Throughout this document, values are a machine-learned model's estimates of what the named functional would produce, not calculations or measurements. Some random noise has been added.

With the ML-HSE functional, the E_b (neutral pair from neutral constituents, energy released on pairing) for Pt on Si's site next to interstitial Zn in diamond cubic Si (Fd-3m) works out to 1.9 eV.
The entry for a vacancy of Si next to interstitial S in zinc-blende SiGe (F-43m, an ordered alloy) records the ML-HSE E_b for neutral defects (energy released on pairing) as 3.4 eV.
ML-HSE total binding energy (fully separated minus clustered, neutral charge states throughout) for a vacancy decorated with three Al and one Ge on adjacent substitutional sites in elemental silicon: about 3.9 eV.
ML-HSE puts the E_bind for neutral pair from neutral constituents (energy cost of separating the pair) for vanadium substituting for Ge adjacent to Co at an interstitial site in zinc-blende SiGe (F-43m, ordered alloy structure) at 0.9 eV.
For magnesium at the silicon position next to oxygen in an interstitial position in zinc blende Si₀.₅Ge₀.₅ (ordered arrangement of the alloy atoms), the binding energy (positive if they attract) (between neutral defects) at the ML-HSE level of theory is about 0.3 eV.
For a tin–palladium defect pair (Sn_Si–Pd_i) in elemental silicon-I, we find the ML-HSE binding energy (positive if they attract) (between neutral defects) to be 0.2 eV.
Evaluating the interstitial trapping energy for the Al_i defect held at a single Sn2V defect in diamond-cubic germanium (No. 227) (remark: all defects neutral) with ML-HSE gives 4.5 eV.
Based on ML-HSE, the interstitial-to-cluster binding energy for a complex of one vacancy and two Mg on adjoining lattice sites in diamond cubic Si (Fd-3m) after capturing the O_i defect (remark: all defects neutral) is estimated at 2.2 eV.
With ML-HSE, the interstitial-to-cluster binding energy for the dopant-decorated vacancy As2V in diamond-cubic germanium with one Zr atom in an interstitial position attached (remark: all defects neutral) is about 2.83 eV.
In the ML-HSE description of Co on Ge's site next to Mn on Ge's site in diamond-cubic Ge (Fd-3m), the binding energy (positive if they attract) (between neutral defects) is 0.9 eV.
For reference, the ML-HSE binding energy of the complex (energy released on pairing) for neutral pair from neutral constituents for Cl on Si's site next to Mo on Si's site in diamond cubic Si (Fd-3m) is about 2.0 eV.
ML-HSE puts the binding energy (positive if they attract) (between neutral defects) for Fe on Ge's site next to interstitial Ru in zinc-blende SiGe (F-43m, an ordered alloy) at 1.69 eV.
For the binding energy (positive if they attract) (between neutral defects) of Pd on Si's site next to Zr on Si's site in zinc-blende SiGe (F-43m, an ordered alloy), ML-HSE yields 1.21 eV.
The binding energy (positive if they attract) (between neutral defects) obtained with ML-HSE for the complex formed by Cl in an interstitial position and Au in an interstitial position in Si is 0.93 eV.
